Machine-learning estimates, not calculations

Cu on Ga's site next to Sr on Ga's site in zinc-blende GaAs (F-43m) was studied in ML-predicted HSE06 hybrid DFT, where its binding energy of the complex ((Cu(Ga)-Sr(Ga))⁰ from Cu(Ga)⁰ + Sr(Ga)⁰, isolated defects minus complex) equals 0.55 eV.

A sulfur–zirconium defect pair (S(O)–Zr(In)) in bixbyite In2O3 (Ia-3, No. 206) was studied in ML-predicted HSE06 hybrid DFT, where its binding energy of the complex ((S(O)-Zr(In))⁺¹ from S(O)⁰ + Zr(In)⁺¹, isolated defects minus complex) equals -0.25 eV.

Within ML-predicted HSE06 hybrid DFT, Cu on B's site next to Na on B's site in zinc-blende BN is found to have a binding energy of the complex (Fermi energy at mid-gap, isolated defects minus complex) of -0.55 eV.

Within estimated HSE06 hybrid DFT, an yttrium–copper defect pair (Y(Ga)–Cu(i)) in CuAu-I ordered In0.5Ga0.5As (P-4m2, No. 115) (an ordered alloy) is found to have a binding energy of the complex (neutral pair from neutral constituents, isolated defects minus complex) of 0.15 eV.

Within ML-HSE06 hybrid DFT, an iron–hydrogen defect pair (Fe(Al)–H(i)) in wurtzite AlN (P63mc, No. 186) is found to have a binding energy of the complex ((Fe(Al)-H(i))⁻² from Fe(Al)⁻¹ + H(i)⁻¹, isolated defects minus complex) of -0.21 eV.

A beryllium–platinum defect pair (Be(Si)–Pt(C)) in 4H-CSi was studied in surrogate HSE06 hybrid DFT, where its binding energy of the complex (Fermi energy at mid-gap, isolated defects minus complex) equals 2.97 eV.

Within ML-HSE06 hybrid DFT, Li on Zn's site next to Te on O's site in InGaZnO4 (P2/m) (an ordered alloy) is found to have a binding energy of the complex ((Li(Zn)-Te(O))⁺¹ from Li(Zn)⁻¹ + Te(O)⁺², isolated defects minus complex) of 1.65 eV.

Within ML-HSE06 hybrid DFT, a vacancy of O next to interstitial Na in hexagonal La2O3 (P-3m1) is found to have a binding energy of the complex ((Vac(O)-Na(i))⁻³ from Vac(O)⁻² + Na(i)⁻¹, isolated defects minus complex) of 0.63 eV.

In on Zr's site next to N on O's site in monoclinic ZrO2 (P21/c) was studied in ML-predicted HSE06 hybrid DFT, where its binding energy of the complex ((In(Zr)-N(O))⁺¹ from In(Zr)⁻¹ + N(O)⁺², isolated defects minus complex) equals 0.83 eV.

A tellurium–oxygen defect pair (Te(O)–O(i)) in HfO2 (Pca21, No. 29) was studied in ML-HSE06 hybrid DFT, where its binding energy of the complex (Fermi level at the host's own trapped hole's level, isolated defects minus complex) equals 0.34 eV.

Within ML-predicted HSE06 hybrid DFT, a lanthanum–sulfur defect pair (La(Hf)–S(O)) in ordered Hf0.5Zr0.5O2 (Pc, No. 7) (an ordered alloy) is found to have a binding energy of the complex ((La(Hf)-S(O))⁺⁵ from La(Hf)⁻¹ + S(O)⁺⁶, isolated defects minus complex) of 1.38 eV.

Within ML-estimated HSE06 hybrid DFT, an indium–fluorine defect pair (In(W)–F(i)) in 2H-Se2W is found to have a binding energy of the complex ((In(W)-F(i))⁻² from In(W)⁻¹ + F(i)⁻¹, isolated defects minus complex) of -0.24 eV.

As on N's site next to Zn on Si's site in β-Si3N4 (P63/m) was studied in ML-predicted HSE06 hybrid DFT, where its binding energy of the complex ((As(N)-Zn(Si))⁺³ from As(N)⁺² + Zn(Si)⁰ + h⁺, isolated defects minus complex) equals 4.69 eV.

Interstitial Si next to interstitial Si in diamond cubic Si (Fd-3m) was studied in ML-predicted HSE06 hybrid DFT, where its binding energy of the complex ((Si(i)-Si(i))⁰ from Si(i)⁰ + Si(i)⁰, isolated defects minus complex) equals 3.64 eV.

Within estimated HSE06 hybrid DFT, a tellurium–hydrogen defect pair (Te(O)–H(i)) in anatase O2Ti is found to have a binding energy of the complex ((Te(O)-H(i))⁺⁷ from Te(O)⁺⁶ + H(i)⁺¹, isolated defects minus complex) of -0.27 eV.

Within surrogate HSE06 hybrid DFT, a carbon–tin defect pair (C(Sb)–Sn(Ga)) in GaSb-I is found to have a binding energy of the complex ((C(Sb)-Sn(Ga))⁰ from C(Sb)⁻¹ + Sn(Ga)⁺¹, isolated defects minus complex) of 0.34 eV.